Surrogate-model predictions

estimated r²SCAN+rVV10 predicts that the delafossite PtCoO2(01-12)/P-Ti3AlC(100) interface has a work of separation of 3.57 J/m².
estimated r²SCAN+rVV10 predicts that I4/mcm Mo5Ge3(110) on P63/mmc Ho(0001) has a work of separation of 3.54 J/m².
estimated r²SCAN+rVV10 predicts that the NaCl-type TbAs(100)/tetragonal HfSiS(001) interface has a work of separation of 0.52 J/m².
estimated r²SCAN+rVV10 gives the TiSi2(111) (Fddd)/orthorhombic Nb2C(100) interface a work of separation of 3.76 J/m².